| Formula | Space group | Case | Method | Remark | Result |
|---|---|---|---|---|---|
| Rh$_2$CaSi$_2$ | I4/mmm | neutral $\mathrm{V_{Ca}}$ defect, Ca-rich limit | ML-r2SCAN | - | ΔE$_f$ 3.59 eV |
| Im-3m W(100) on I41/amd YPO4(100), fit 3 | - | - | ML-r²SCAN+rVV10 with HSE06 band edges | this method failed a lab check | φ$_{Bn}$ 2.80 eV |